amorphous Si0.62Na0.3Ti0.08O1.55 by ML-r2SCAN with HSE06's shift (remark: a learned potential made the glass; this method failed a lab check) → predicted Tauc-plot optical bandgap 4.63 eV
Ta3Sn on a GaAs(110) substrate by ML-r2SCAN → areal energy density of the interface 0.81 J m⁻²